formula; symmetry; case; functional; remark; result
amorphous Si72Al16La12 oxide; -; -; ML-DFT (r2SCAN); a learned potential made the glass; ΔE_form -3.04 eV per atom
ordered GaP0.75As0.25; P1; (As_P + P_As) defect complex, charge: 0; ML-r²SCAN+rVV10; -; close anti-site pair energy 0.03 eV
In3Ta7Zr19 intermetallic; P-1; (100) surface plane; ML-r²SCAN+U; -; surface energy 1.83 J m⁻²
monolayer WSi2N4 on Pt(100); -; -; ML-r²SCAN+rVV10 with HSE06 band edges; this method failed a lab check; n-type Schottky barrier 1.91 eV
potassium iridium silver hydride (K2IrAgH6); P-3m1; (11-21) surface plane; ML-DFT (r2SCAN); -; ionization potential (IP) 4.33 eV
Al0.8125Ga0.1875As0.125P0.875/In0.125Al0.125Ga0.75P on AlP(001); -; -; ML-HSE06 + SOC; this method failed a lab check; valence band discontinuity ΔEv (positive if higher in Al0.8125Ga0.1875As0.125P0.875) -0.35 eV
Hg0.5625Zn0.4375S0.5Se0.5/Si0.125Ge0.875 on Si(001); -; -; ML-HSE06 + SOC; this method failed a lab check; valence band discontinuity ΔEv (positive if higher in Hg0.5625Zn0.4375S0.5Se0.5) -0.94 eV
Mg2Co3Ni4Sn18; P-3m1; -; ML-DFT (r2SCAN); -; predicted Eg 0.00 eV
CdCuSi2As4; I-4; -; ML-DFT (r2SCAN); -; unscreened plasma frequency 3.02 eV
ZrNi2Ga on Ga2AsP(001); -; -; ML-DFT (r2SCAN); -; interfacial energy γ 0.39 J m⁻²
crystalline PdZn on amorphous HfSiO4; -; -; ML-DFT (r2SCAN); "a learned potential made the glass; this method failed a lab check"; gate electrode EWF 4.71 eV
bcc sodium (111) contact on orthorhombic barium titanate (100); -; -; ML-r²SCAN+rVV10 with HSE06 band edges; this method failed a lab check; n-type Schottky barrier 0.12 eV
AcMgPO; P4/nmm; -; ML-DFT (r2SCAN); -; bulk modulus 72 GPa
yttrium silver molybdenum oxide (YAgMo2O8); C2/m; (20-3) surface plane; ML-DFT (r2SCAN); -; surface energy 0.51 J m⁻²
R-3m NaInS2(10-14) on F-43m BeTe(110); -; -; ML-r²SCAN+rVV10 with HSE06 band edges; -; valence band discontinuity ΔEv (positive if higher in NaInS2) -1.88 eV
EuAgAu4In2; R-3m; -; ML-DFT (r2SCAN); -; bulk modulus 80 GPa